Surrogate-model predictions for possibly hypothetical materials (not simulated directly)

Calculations on MgRh on c-BN(110) with ML-r2SCAN yield an interface energy per unit area of 3.58 J m-2.
Calculations on the barium lead selenide BaPb4Se5 in I4/m, No. 87 with ML-r2SCAN+rVV10 yield a valence-band hole effective mass of 0.315 m₀.
Calculations on the Vac(As)[0] defect in As2 Be1 Si3 in P-4m2, No. 115 (As-rich) with ML-r2SCAN+rVV10 yield an energy of formation of 3.64 eV.
With ML-r2SCAN, we obtain for the (001) surface plane of sodium gallium tin germanide Na2Ga2SnGe in P4/nmm, No. 129 a workfunction of 2.54 eV.
With ML-r2SCAN with HSE06 band edges, we obtain for the F(O) defect in barium molybdate in I41/a, No. 88 (remark: further charges may be stable) an ε(+1/0) − Ev of 3.96 eV.
Calculations on Ca-doped Co at 500 K with ML-r2SCAN yield an intergranular segregation free energy of -1.50 eV.
With ML-r2SCAN, we obtain for La-doped Ni at 600 K an intergranular segregation free energy of -2.20 eV.
With ML-r2SCAN, we obtain for the HfPt3/4H-SiC(000-1) contact an interface energy per unit area of 1.41 J m-2.
With ML-r2SCAN, we obtain for CaY8Sn7Cl40 in P-1 a shear modulus of 6.5 GPa.
With ML-r2SCAN, we obtain for ordered Mg0.5Zn2.5V2 in P4/mmm, No. 123 an estimated Eg of 0.00 eV.
With ML-r2SCAN, we obtain for Sc2ZnN in P63/mmc a shear modulus of 50 GPa.
Calculations on Co-doped Rh at 800 K with ML-r2SCAN yield an intergranular segregation free energy of -0.18 eV.
With ML-r2SCAN, we obtain for MgTiNiZn intermetallic in F-43m, No. 216 an enthalpy of formation of -0.21 eV/atom.
Calculations on a-(WO3)0.38(ZrO2)0.35(TiO2)0.27 with ML-r2SCAN (remark: a learned potential made the glass) yield a static dielectric constant of 17.1.
Calculations on the F(Te) defect in Mo1 O7 Te1 Zn2 in P21, No. 4 (in the growth that favours it most) with ML-r2SCAN with HSE06 band edges (remark: further charges may be stable) yield an energy of defect formation with the Fermi level at the gap centre of 3.55 eV.
Calculations on a-Si0.74Al0.26O1.269N0.401 with ML-r2SCAN (remark: a learned potential made the glass) yield an estimated band gap Eg including band-tail states of 3.91 eV.
Calculations on the CuGa2/AlGaSb2(110) contact with ML-r2SCAN yield an interface energy per unit area of 0.68 J m-2.
Calculations on the (100) Ru1 S1 Se1 surface in P213, No. 198 (from the bulk band edges) with ML-r2SCAN yield a valence band maximum below the vacuum level of 5.38 eV.
With ML-r2SCAN+rVV10, we obtain for Ag1 Pd1 Sb1 Te3 in Pnma, No. 62 an enthalpy of formation of -0.16 eV/atom.
With ML-r2SCAN+rVV10 with HSE06 band edges, we obtain for the NbGe2(0001) [P6222]/Sr3SiO5(100) [P4/ncc] contact (remark: this method failed a lab check) an electron Schottky barrier of 2.98 eV.
With ML-r2SCAN with HSE06 band edges, we obtain for the IrSi/Ge(110) contact (remark: this method failed a lab check) an electron Schottky barrier of 0.62 eV.
Calculations on the thallium mercury niobium oxide Tl3HgNbO5 in Cm, No. 8 with ML-HSE06 (remark: without LO-TO splitting) yield a highest Γ-point phonon frequency of 828 cm-1.
With ML-r2SCAN with HSE06 band edges, we obtain for interstitial W in W3MoS8 in P-6m2 (in the growth that favours it most) (remark: further charges may be stable) an energy of defect formation with the Fermi level at the gap centre of 4.82 eV.
Calculations on a ScCl3(0001) [R-3]/La2O3(0001) [P-3m1] stack with ML-r2SCAN+rVV10 with HSE06 band edges yield a band offset VBM(ScCl3) − VBM(La2O3) of -2.69 eV.